Predictions of a model fitted to DFT for materials that may not exist (not calculations)

Within ML-HSE06 + SOC, GaAs/In0.1875Al0.25Ga0.5625As0.9375Sb0.0625 on GaAs(001) (remark: this method failed a lab check) is found to have a conduction band offset of In0.1875Al0.25Ga0.5625As0.9375Sb0.0625 with respect to GaAs of 0.0 eV.